1. Y–Zr–Ti–O glass (18.6 at.% Y, 9.8 at.% Zr, 8 at.% Ti and 63.6 at.% O): ML-r2SCAN (remark: a learned potential made the glass) static dielectric constant 22
2. amorphous Hf78Al12Sr10 oxide: ML-r2SCAN (remark: a learned potential made the glass) static dielectric constant 17
3. amorphous Sr51S49 oxynitride with 50% N: ML-r2SCAN (remark: a learned potential made the glass) static dielectric constant 12
4. YSi glass (atomic ratio Y:Si = 31:69, 2.952 g/cm3): ML-r2SCAN (remark: a learned potential made the glass) static dielectric constant 19
5. Hf–Al–Zr–O glass (15.8 at.% Hf, 11.3 at.% Al, 8.1 at.% Zr and 64.8 at.% O): ML-r2SCAN (remark: a learned potential made the glass) static dielectric constant 17
6. amorphous In44Sn25Al23Ga8 oxide: ML-r2SCAN (remark: a learned potential made the glass) static dielectric constant 14
7. Ti–O–N glass (36.6 at.% Ti, 43.7 at.% O and 19.7 at.% N): ML-r2SCAN (remark: a learned potential made the glass) static dielectric constant 36
8. Ta–Bi–O glass (26.9 at.% Ta, 2.3 at.% Bi and 70.8 at.% O): ML-r2SCAN (remark: a learned potential made the glass) static dielectric constant 20
9. Sn–P–Zn–O glass (15.9 at.% Sn, 12.7 at.% P, 3.9 at.% Zn and 67.5 at.% O): ML-r2SCAN (remark: a learned potential made the glass) static dielectric constant 10
10. amorphous Si61C39 oxynitride with 23% N: ML-r2SCAN (remark: a learned potential made the glass) static dielectric constant 4.8
11. Al–Na–B–Hf–O glass (25.8 at.% Al, 8.2 at.% Na, 7.7 at.% B, 1.3 at.% Hf and 57 at.% O): ML-r2SCAN (remark: a learned potential made the glass) static dielectric constant 7.3
12. GeTeSe glass (atomic ratio Ge:Te:Se = 48:28:24): ML-r2SCAN (remark: a learned potential made the glass) static dielectric constant 27